Output of a DFT surrogate for real and hypothetical materials (not first-principles results).

crystal, symmetry, theory, remark, highest zone-center phonon [cm⁻¹]
rhombohedral TbKO₂, R3̄m, ML-HSE06, without LO-TO splitting, 483
Ba2ZnF6, Cmce, ML-r2SCAN, without LO-TO splitting, 496
BaNdMn2CdPSe4, P-1, ML-r²SCAN+rVV10, without LO-TO splitting, 322
monoclinic Sn₃GeMo₄O₁₆, Pm, ML-r2SCAN, without LO-TO splitting, 981
monoclinic NpCu₂Sr₂Te₅, C2/m, ML-r2SCAN, without LO-TO splitting, 176
orthorhombic CaSc₂O₄ (calcium scandate), Pnma, ML-r2SCAN, without LO-TO splitting, 684
rhombohedral DyLa₃Li₃NaS₈, R3̄m, ML-r2SCAN, without LO-TO splitting, 358
orthorhombic Ti₂Sr₂O₇, Ima2, ML-r2SCAN, without LO-TO splitting, 887
tetragonal Fe₂Cu₂Pb₃O₅S₂, I4/mmm, ML-r2SCAN, without LO-TO splitting, 596
SrMg2Hf2O7, I4/mmm, ML-r2SCAN, without LO-TO splitting, 776
monoclinic H₁₂SeSN₈, C2/m, ML-r²SCAN+rVV10, without LO-TO splitting, 3730
hexagonal PbTe₂, P6₃mc, ML-r²SCAN+rVV10, without LO-TO splitting, 150